ML estimates for possibly hypothetical materials:

Q: What does ML-r2SCAN meta-GGA give for amorphous Si67In17Ba16 oxide (remark: a learned potential made the glass)?
A: The static dielectric constant is 7.4.

Q: What does ML-r2SCAN meta-GGA give for amorphous ZnO0.575N0.283 (remark: a learned potential made the glass)?
A: The static dielectric constant is 14.

Task: estimate the ML-r2SCAN meta-GGA result for amorphous 41.5La2O3·46.2SrO·12.3In2O3 (remark: a learned potential made the glass).
Answer: static dielectric constant 20

Task: estimate the ML-r2SCAN meta-GGA result for amorphous 75.7SiO2·13B2O3·5.3Al2O3·5.9SrO (remark: a learned potential made the glass).
Answer: static dielectric constant 4.5

Q: What does ML-r2SCAN meta-GGA give for amorphous In35Ge28Se37 (remark: a learned potential made the glass)?
A: The static dielectric constant is 26.

Task: estimate the ML-r2SCAN meta-GGA result for amorphous 29.7P2O5·26.6Ga2O3·43.8PbO (remark: a learned potential made the glass).
Answer: static dielectric constant 11

Task: estimate the ML-r2SCAN meta-GGA result for amorphous 76.5SiO2·17.9P2O5·5.6Al2O3 (remark: a learned potential made the glass).
Answer: static dielectric constant 4.1

Q: What does ML-r2SCAN meta-GGA give for amorphous Sn62Nb9Sb25Se4 (remark: a learned potential made the glass)?
A: The static dielectric constant is 30.